Estimates from a network trained on simulations (not calculations)

ML-r²SCAN+rVV10 with HSE06 band edges run on ScAlN₂ (110) [wurtzite (10-10)] on Na₂Se (110) finished: valence offset (film less substrate) = 0.2 eV
ML-r²SCAN+rVV10 with HSE06 band edges run on CaMg₂As₂ (0001) on triclinic HfZrO₄ (101) [baddeleyite (-101)] finished: valence offset (film less substrate) = 3.6 eV